Learned estimates of DFT results for known or invented materials (not first-principles results):

AlGaN2 (10-10)/ScPt3 interface by ML-r2SCAN with HSE06 band edges (remark: this method failed a lab check) -> barrier height ΦBn 2.04 eV
F-terminated diamond (001)/Zr3In interface by ML-r2SCAN with HSE06 band edges (remark: this method failed a lab check) -> barrier height ΦBn 0.49 eV
V2AlC on 6H-SiC(0001) by ML-r2SCAN with HSE06 band edges (remark: this method failed a lab check) -> barrier height ΦBn 0.26 eV
ErBi on Ga2AsSb(001) by ML-r2SCAN with HSE06 band edges (remark: this method failed a lab check; 4f levels left out) -> barrier height ΦBn 0.00 eV
TiOs on AlGaAs2(001) by ML-r2SCAN with HSE06 band edges (remark: this method failed a lab check) -> barrier height ΦBn 0.86 eV
Si (001)/PdTe interface, with Ge segregated at the interface by ML-r2SCAN with HSE06 band edges (remark: this method failed a lab check) -> barrier height ΦBn 0.60 eV
diamond (110)/Pd2B interface by ML-r2SCAN with HSE06 band edges (remark: this method failed a lab check) -> barrier height ΦBn 4.26 eV
ZnS (110)/OsO2 interface by ML-r2SCAN with HSE06 band edges (remark: this method failed a lab check) -> barrier height ΦBn 1.98 eV
InGaP2 (001)/YGa2 interface by ML-r2SCAN with HSE06 band edges (remark: this method failed a lab check) -> barrier height ΦBn 0.63 eV
c-BN (110)/ScNi2Ga interface by ML-r2SCAN with HSE06 band edges (remark: this method failed a lab check) -> barrier height ΦBn 2.75 eV
diamond (110)/Ir interface by ML-r2SCAN with HSE06 band edges (remark: this method failed a lab check) -> barrier height ΦBn 4.29 eV
Si (001)/Pt3Sn interface, with Be segregated at the interface by ML-r2SCAN with HSE06 band edges (remark: this method failed a lab check) -> barrier height ΦBn 0.68 eV
Si (111)/Hf2Ga3 interface, with Hf segregated at the interface by ML-r2SCAN with HSE06 band edges (remark: this method failed a lab check) -> barrier height ΦBn 0.35 eV
YPt2 on F-terminated diamond(111) by ML-r2SCAN with HSE06 band edges (remark: this method failed a lab check) -> barrier height ΦBn 0.47 eV
AlGaN2 (10-10)/Nb3Pt interface by ML-r2SCAN with HSE06 band edges (remark: this method failed a lab check) -> barrier height ΦBn 1.76 eV
InGaP2 (001)/VRh interface by ML-r2SCAN with HSE06 band edges (remark: this method failed a lab check) -> barrier height ΦBn 0.77 eV